C on O's site in Ba2MgSb2O8 (space group C2/m) was studied in ML-r²SCAN with HSE06 band edges (remark: further charges may be stable), where its (-/0) CTL above the VBM equals 3.24 eV. Pd incorporated on the Sr sublattice ($\mathrm{Pd_{Sr}}$) in Sr-Ca-Sn compound SrCaSn (space group Pnma) was studied in ML-HSE06 (remark: further charges may be stable), where its (-/0) CTL above the VBM equals 0.14 eV. Within ML-r²SCAN+rVV10 with HSE06 band edges, Cu incorporated on the Mg sublattice ($\mathrm{Cu_{Mg}}$) in ordered Mg$_{0.4}$Cd$_{0.2}$Zn$_{0.4}$S (space group I-4m2) (remark: further charges may be stable) is found to have a (-/0) CTL above the VBM of 1.56 eV. A missing N atom ($\mathrm{v_{N}}$) in C$_{16}$H$_{17}$NO$_{3}$S (space group P-1) was studied in ML-r²SCAN+rVV10 with HSE06 band edges (remark: further charges may be stable), where its (-/0) CTL above the VBM equals 3.24 eV. Li incorporated on the Cd sublattice ($\mathrm{Li_{Cd}}$) in Ca$_{4}$CdS$_{5}$ (calcium cadmium sulfide) (space group R3m) was studied in ML-r²SCAN+rVV10 with HSE06 band edges (remark: further charges may be stable), where its (-/0) CTL above the VBM equals 0.95 eV. Within ML-r²SCAN with HSE06 band edges, Ti incorporated on the Nb sublattice ($\mathrm{Ti_{Nb}}$) in Ba$_{4}$Nb$_{2}$O$_{9}$ (barium niobium oxide) (space group P6$_{3}$/m) (remark: further charges may be stable) is found to have a (-/0) CTL above the VBM of 1.38 eV. Within ML-r²SCAN with HSE06 band edges, C incorporated on the P sublattice ($\mathrm{C_{P}}$) in ZnP$_{2}$ (zinc phosphide) (space group P4$_{3}$2$_{1}$2) (remark: further charges may be stable) is found to have a (-/0) CTL above the VBM of 0.54 eV. N on S's site in ZrS3 (space group Cmcm) was studied in ML-HSE06 (remark: further charges may be stable), where its (-/0) CTL above the VBM equals 1.09 eV. Within ML-HSE06, Ta incorporated on the Ga sublattice ($\mathrm{Ta_{Ga}}$) in ordered Ga$_{0.75}$Al$_{0.25}$N (space group Pm) (remark: further charges may be stable) is found to have a (-/0) CTL above the VBM of 4.00 eV. C incorporated on the N sublattice ($\mathrm{C_{N}}$) in YSi$_{2}$N$_{3}$ (space group Cmcm) was studied in ML-r²SCAN with HSE06 band edges (remark: further charges may be stable), where its (-/0) CTL above the VBM equals 0.82 eV. Within ML-r²SCAN with HSE06 band edges, B on O's site in Ca4Ni3O10 (space group C2/m) (remark: further charges may be stable) is found to have a (-/0) CTL above the VBM of 2.10 eV. Li incorporated on the Mg sublattice ($\mathrm{Li_{Mg}}$) in ordered MgTe$_{0.75}$S$_{0.25}$ (space group Pmn2$_{1}$) was studied in ML-r²SCAN+rVV10 with HSE06 band edges (remark: further charges may be stable), where its (-/0) CTL above the VBM equals 0.86 eV. Within ML-r²SCAN+rVV10 with HSE06 band edges, P vacancy in PrSi2P6 (space group Cmc21) (remark: further charges may be stable; 4f levels left out) is found to have a (-/0) CTL above the VBM of 0.87 eV. Li incorporated on the Zn sublattice ($\mathrm{Li_{Zn}}$) in ZnAlSbTe (space group R3m) was studied in ML-HSE06 (remark: further charges may be stable), where its (-/0) CTL above the VBM equals 0.04 eV. Mg incorporated on the In sublattice ($\mathrm{Mg_{In}}$) in ordered In$_{0.0625}$Ga$_{0.9375}$As (space group P3m1) was studied in ML-HSE06 (remark: further charges may be stable), where its (-/0) CTL above the VBM equals 0.03 eV. As incorporated on the Se sublattice ($\mathrm{As_{Se}}$) in CsSnSe$_{3}$ (cesium tin selenide) (space group P-1) was studied in ML-r²SCAN+rVV10 with HSE06 band edges (remark: further charges may be stable), where its (-/0) CTL above the VBM equals 1.39 eV. Within ML-HSE06, Al incorporated on the Si sublattice ($\mathrm{Al_{Si}}$) in ZnSiN$_{2}$ (space group Pna2$_{1}$) (remark: further charges may be stable) is found to have a (-/0) CTL above the VBM of 0.49 eV. N on Te's site in Rb3NaTe2 (space group Ibam) was studied in ML-r²SCAN+rVV10 with HSE06 band edges (remark: further charges may be stable), where its (-/0) CTL above the VBM equals 2.42 eV. Interstitial H in YPdSb (space group F-43m) was studied in ML-DD-RSH-CAM (remark: further charges may be stable), where its (-/0) CTL above the VBM equals 0.05 eV. Within ML-r²SCAN+rVV10 with HSE06 band edges, a missing Se atom ($\mathrm{v_{Se}}$) in MoSeS (space group P6$_{3}$mc) (remark: further charges may be stable) is found to have a (-/0) CTL above the VBM of 0.84 eV. Ga on Si's site in SrGa2Si2O8 (space group C2/c) was studied in ML-HSE06 (remark: further charges may be stable), where its (-/0) CTL above the VBM equals 1.28 eV. Cu incorporated on the Mo sublattice ($\mathrm{Cu_{Mo}}$) in CaMoO$_{4}$ (calcium molybdenum oxide) (space group I4$_{1}$/a) was studied in ML-HSE06 (remark: further charges may be stable), where its (-/0) CTL above the VBM equals 1.90 eV. Within ML-HSE06, an Al-on-N antisite defect ($\mathrm{Al_{N}}$) in AlN (aluminum nitride) (space group Pbam) (remark: further charges may be stable) is found to have a (-/0) CTL above the VBM of 4.05 eV. Within ML-DD-RSH-CAM, Mn on Sn's site in Cd2SnSiP4 (space group I-4) (remark: further charges may be stable) is found to have a (-/0) CTL above the VBM of 0.52 eV. Within ML-r²SCAN with HSE06 band edges, Ir incorporated on the Zn sublattice ($\mathrm{Ir_{Zn}}$) in ZnGeP$_{2}$ (space group I-42d) (remark: further charges may be stable) is found to have a (-/0) CTL above the VBM of 1.15 eV. Ca incorporated on the In sublattice ($\mathrm{Ca_{In}}$) in ordered In$_{0.5}$Al$_{0.5}$P (space group P-4m2) was studied in ML-DD-RSH-CAM (remark: further charges may be stable), where its (-/0) CTL above the VBM equals 0.28 eV. Within ML-HSE06, P incorporated on the Se sublattice ($\mathrm{P_{Se}}$) in GeIrSe (space group P2$_{1}$) (remark: further charges may be stable) is found to have a (-/0) CTL above the VBM of 0.03 eV. Within ML-HSE06, Br incorporated on the S sublattice ($\mathrm{Br_{S}}$) in CdAlSbS (space group R3m) (remark: further charges may be stable) is found to have a (-/0) CTL above the VBM of 1.14 eV. P incorporated on the S sublattice ($\mathrm{P_{S}}$) in YCuTeS (space group P2$_{1}$/c) was studied in ML-DD-RSH-CAM (remark: further charges may be stable), where its (-/0) CTL above the VBM equals 0.01 eV. Mg vacancy in Mg2ZnO3 (space group C2/c) was studied in ML-HSE06 (remark: further charges may be stable), where its (-/0) CTL above the VBM equals 0.55 eV. A missing P atom ($\mathrm{v_{P}}$) in LiMgP (lithium magnesium phosphide) (space group F-43m) was studied in ML-HSE06 (remark: further charges may be stable), where its (-/0) CTL above the VBM equals 2.31 eV.